Values estimated by a neural network

HgTe12Tl3 in P4/mmm; ML-r2SCAN; absorption of a small sphere in water (400 to 700 nm): 13 μm²/μm³
BaRhPt₂ in Cmcm, No. 63; ML-r2SCAN; absorption of a small sphere in water (400 to 700 nm): 16 μm²/μm³
Cu₂GaCrTe₄ in P4₂/mcm, No. 132; ML-r2SCAN+rVV10; absorption of a small sphere in water (400 to 700 nm): 10 μm²/μm³
Hf₂AlC in I4/mcm, No. 140; ML-r2SCAN; absorption of a small sphere in water (400 to 700 nm): 15 μm²/μm³